YCuSe2 [R-3m] | ML-r²SCAN+rVV10 | distance to the next conduction band: 1.79 eV